Estimated by a model fitted to DFT

{"formula": "rutile IrO2(110)/B27-TiB(001) junction", "xc": "surrogate r2SCAN+rVV10", "work of separation [J/m^2]": 6.52}
{"formula": "P21/c LaTaO4(100) on Pm-3m ScF3(110)", "xc": "surrogate r2SCAN+rVV10", "work of separation [J/m^2]": 1}
{"formula": "Fd-3m ZnAl2S4(100) on Pca21 ZrO2(100)", "xc": "surrogate r2SCAN+rVV10", "work of separation [J/m^2]": 0.97}
{"formula": "cubic ZrRu(110)/orthorhombic Ru5Si3(010) junction", "xc": "surrogate r2SCAN+rVV10", "work of separation [J/m^2]": 4.26}
{"formula": "hexagonal TaS2(0001)/cubic DyH2(111) junction", "xc": "surrogate r2SCAN+rVV10", "work of separation [J/m^2]": 1.91}
{"formula": "Sc(0001)/TaN-terminated TaN(11−21) (ε-TaN structure) interface", "xc": "surrogate r2SCAN+rVV10", "remark": "this method has passed no lab check, and failed one on pairs that react", "work of separation [J/m^2]": 3.82}
{"formula": "W(110) on LaGaO3(120) (orthorhombic perovskite structure)", "xc": "surrogate r2SCAN+rVV10", "remark": "this method failed a lab check: a work of adhesion's change between two substrates", "work of separation [J/m^2]": 2.06}
{"formula": "cubic BAs(111)A/CaFe2O4-type SrIn2O4(100) junction", "xc": "surrogate r2SCAN+rVV10", "work of separation [J/m^2]": 3.03}
{"formula": "wurtz-stannite AgCd2GaS4(100)/tetragonal Sr3SiO5(101) junction", "xc": "surrogate r2SCAN+rVV10", "work of separation [J/m^2]": 1.12}
{"formula": "tetragonal CoPt(001)/cubic FeSi(100) junction", "xc": "surrogate r2SCAN+rVV10", "remark": "this method failed a lab check: work of separation", "work of separation [J/m^2]": 4.16}
{"formula": "L12 Ni3Si(100)/rock-salt TbTe(100) junction", "xc": "surrogate r2SCAN+rVV10", "work of separation [J/m^2]": 2.57}
{"formula": "P42/mnm TiO2(100) on P63/mmc SrCuAs(10-10)", "xc": "surrogate r2SCAN+rVV10", "work of separation [J/m^2]": 0.59}
{"formula": "P21/c MoO2(10-1) on P63/mmc MoS2(0001)", "xc": "surrogate r2SCAN+rVV10", "remark": "this method failed a lab check: work of separation", "work of separation [J/m^2]": 0.27}
{"formula": "cubic YPt3(110)/tetragonal AlInAs2(100) [zincblende (110)] junction", "xc": "surrogate r2SCAN+rVV10", "remark": "this method failed a lab check: work of separation", "work of separation [J/m^2]": 3}
{"formula": "P63/mmc Ti2AlN(0001) on P21/m TaSe3(10-1)", "xc": "surrogate r2SCAN+rVV10", "work of separation [J/m^2]": 2.62}
{"formula": "cubic ZrMo2(111)/cubic Fe(110) junction", "xc": "surrogate r2SCAN+rVV10", "work of separation [J/m^2]": 5.18}
{"formula": "L21 Co2FeAl(111)/cubic YN(100) junction", "xc": "surrogate r2SCAN+rVV10", "remark": "this method failed a lab check: work of separation", "work of separation [J/m^2]": 2.22}
{"formula": "trigonal GeO2(10-11)/hexagonal AlN(10-10) junction", "xc": "surrogate r2SCAN+rVV10", "work of separation [J/m^2]": 1.88}
{"formula": "rhombohedral CaSnF6(01-12)/rocksaline MgMoN2(10-10) junction", "xc": "surrogate r2SCAN+rVV10", "work of separation [J/m^2]": 1.4}
{"formula": "tetragonal BaTe3(100)/β-BeO2H2(011) junction", "xc": "surrogate r2SCAN+rVV10", "work of separation [J/m^2]": 0.65}
{"formula": "delafossite PtCoO2(0001)/cubic MgTe2(100) junction", "xc": "surrogate r2SCAN+rVV10", "remark": "this method failed a lab check: work of separation", "work of separation [J/m^2]": 3}
{"formula": "orthorhombic ScSi(010)/fcc Ag(100) junction", "xc": "surrogate r2SCAN+rVV10", "work of separation [J/m^2]": 1.87}
{"formula": "F-43m GaN(111)A on F-43m SiC(111)B", "xc": "surrogate r2SCAN+rVV10", "work of separation [J/m^2]": 7.54}
{"formula": "cubic ScPt3(110)/cubic LaSn3(110) junction", "xc": "surrogate r2SCAN+rVV10", "work of separation [J/m^2]": 3.47}